Estimated by a model fitted to DFT

According to estimated r2SCAN+rVV10, Pm-3n Mo3Ga(110) on Fm-3m HoN(100) (remark: this method failed a lab check: work of separation) has an interfacial work of separation of 2.7 J m-2.

According to estimated r2SCAN+rVV10, MoP(0001) deposited on hexagonal GaN(0001)B (remark: this method failed a lab check: work of separation) has an interfacial work of separation of 3.9 J m-2.

At the estimated r2SCAN+rVV10 level, I-4 Ni3P(110) on Fm-3m Li3Sb(100) (remark: this method failed a lab check: work of separation) shows an interfacial work of separation of 1.5 J m-2.

At the estimated r2SCAN+rVV10 level, Sc<sub>3</sub>InN(111) deposited on monoclinic MoTe<sub>2</sub>(001) shows an interfacial work of separation of 1.4 J m-2.

At the estimated r2SCAN+rVV10 level, TaNi<sub>3</sub>(010) deposited on Co<sub>2</sub>FeAl(110) shows an interfacial work of separation of 4.4 J m-2.

According to estimated r2SCAN+rVV10, I-42m V3S(110) on I4/m Ti4O5(001) has an interfacial work of separation of 2.4 J m-2.

At the estimated r2SCAN+rVV10 level, Pt(110) deposited on LaRh(111) shows an interfacial work of separation of 4.3 J m-2.

At the estimated r2SCAN+rVV10 level, TiAl(101) in contact with Si-terminated A15-structured V<sub>3</sub>Si(111) (remark: this method has passed no lab check, and failed one on pairs that react) shows an interfacial work of separation of 3.5 J m-2.

According to estimated r2SCAN+rVV10, A15 W(111) deposited on W<sub>2</sub>C(101) has an interfacial work of separation of 6.1 J m-2.

According to estimated r2SCAN+rVV10, CrSb(10-10) deposited on Nb<sub>3</sub>Se<sub>4</sub>(10-10) has an interfacial work of separation of 1 J m-2.

At the estimated r2SCAN+rVV10 level, Fm-3m InTe(100) on I-42d CuInTe2(001) (remark: this method failed a lab check: work of separation) shows an interfacial work of separation of 0.6 J m-2.

According to estimated r2SCAN+rVV10, I4/mcm Hf2Si(101) on Fm-3m Ni(111) has an interfacial work of separation of 4 J m-2.

According to estimated r2SCAN+rVV10, YAg(110) deposited on InPO<sub>4</sub>(011) (remark: this method failed a lab check: work of separation) has an interfacial work of separation of 2.5 J m-2.

At the estimated r2SCAN+rVV10 level, Cmcm YSi(111) on I41md NbAs(101) shows an interfacial work of separation of 2.1 J m-2.

At the estimated r2SCAN+rVV10 level, cubic GaN(100) deposited on InGaSb<sub>2</sub>(001) [zincblende (100)] shows an interfacial work of separation of 2.7 J m-2.

At the estimated r2SCAN+rVV10 level, I4/mmm Y2BiO2(103) on P42/nmc ZrO2(001) (remark: this method failed a lab check: work of separation) shows an interfacial work of separation of 1.5 J m-2.